Surrogate-model predictions for known or invented materials

crystal & space group & functional & K/μ \\
\hline
Au7Ga2Mg5Zn5 & Immm & ML-r²SCAN & 4.40 \\
Cd9Mg3P8 & P21/m & ML-r²SCAN & 2.11 \\